Approximate values from a learned model for possibly hypothetical materials (not simulated directly).

Task: estimate the ML-r2SCAN+rVV10 with HSE06 band edges result for an Al₃Sc(111) coating on delafossite-type CuAlO₂(011̄2).
Answer: n-SBH 1.52 eV

Q: What does ML-r2SCAN+rVV10 with HSE06 band edges give for an Os(0001) coating on ZrO₂(1̄11) (baddeleyite type)?
A: The n-SBH is 1.95 eV.

Q: What does ML-r2SCAN+rVV10 with HSE06 band edges give for Be(0001) on La2O3(0001) (A-type sesquioxide structure)?
A: The n-SBH is 2.31 eV.

Q: What does ML-r2SCAN+rVV10 with HSE06 band edges give for a Sb(0001) coating on pseudobrookite-type Ta₃N₅(110)?
A: The n-SBH is 0.56 eV.

Q: What does ML-r2SCAN+rVV10 with HSE06 band edges give for a Sn(100) coating on cuprite-type Cu₂O(111)?
A: The n-SBH is 0.93 eV.

Q: What does ML-r2SCAN+rVV10 with HSE06 band edges give for a TiN(001) coating on Hf-ended orthorhombic perovskite-type SrHfO₃(101)?
A: The n-SBH is 1.62 eV.

Task: estimate the ML-r2SCAN+rVV10 with HSE06 band edges result for a Bi(0001) coating on fluorite-type BaF₂(111).
Answer: n-SBH 3.86 eV

Q: What does ML-r2SCAN+rVV10 with HSE06 band edges give for a Ce(111) coating on β-YF3-type YF₃(001)?
A: The n-SBH is 2.81 eV.

Task: estimate the ML-r2SCAN+rVV10 with HSE06 band edges result for a Cu(111) coating on rock salt-type LiF(110).
Answer: n-SBH 6.15 eV

Q: What does ML-r2SCAN+rVV10 with HSE06 band edges give for an Au(111) coating on rock salt-type KBr(001)?
A: The n-SBH is 3.19 eV.

Q: What does ML-r2SCAN+rVV10 with HSE06 band edges give for a Cd(0001) coating on Mg-ended cubic perovskite-type KMgF₃(001)?
A: The n-SBH is 4.33 eV.

Task: estimate the ML-r2SCAN+rVV10 with HSE06 band edges result for a Pt(001) coating on scheelite-type PbWO₄(001).
Answer: n-SBH 2.16 eV

Q: What does ML-r2SCAN+rVV10 with HSE06 band edges give for a Pb(111) coating on fluorite-type CeO₂(110)?
A: The n-SBH is 0.94 eV.

Task: estimate the ML-r2SCAN+rVV10 with HSE06 band edges result for a Cu(001) coating on scheelite-type SrMoO₄(001).
Answer: n-SBH 0.80 eV

Task: estimate the ML-r2SCAN+rVV10 with HSE06 band edges result for a Zn(0001) coating on Sn-ended orthorhombic perovskite-type SrSnO₃(010).
Answer: n-SBH 0.75 eV

Q: What does ML-r2SCAN+rVV10 with HSE06 band edges give for Sc(0001) on In2O3(11−20) (corundum structure)?
A: The n-SBH is -0.62 eV.

Q: What does ML-r2SCAN+rVV10 with HSE06 band edges give for a Ta(110) coating on scheelite-type BaWO₄(001)?
A: The n-SBH is 1.53 eV.

Task: estimate the ML-r2SCAN+rVV10 with HSE06 band edges result for a CoAl(110) coating on lithium metasilicate-type Li₂SiO₃(100).
Answer: n-SBH 3.39 eV

Task: estimate the ML-r2SCAN+rVV10 with HSE06 band edges result for an Ag(001) coating on Ga₂O₃(112̄0) (corundum type).
Answer: n-SBH 0.55 eV

Task: estimate the ML-r2SCAN+rVV10 with HSE06 band edges result for a Pb(001) coating on lithium niobate-type LiTaO₃(112̄0).
Answer: n-SBH 0.95 eV

Q: What does ML-r2SCAN+rVV10 with HSE06 band edges give for an AgMg(110) coating on Ga₂O₃(0001) (corundum type)?
A: The n-SBH is 0.60 eV.

Task: estimate the ML-r2SCAN+rVV10 with HSE06 band edges result for a Na(110) coating on Al₂O₃(112̄0) (corundum type).
Answer: n-SBH 2.29 eV

Task: estimate the ML-r2SCAN+rVV10 with HSE06 band edges result for an Os(0001) coating on fluorite-type BaF₂(110).
Answer: n-SBH 3.91 eV

Q: What does ML-r2SCAN+rVV10 with HSE06 band edges give for a CuAu(101) coating on fluorite-type CeO₂(111)?
A: The n-SBH is 0.86 eV.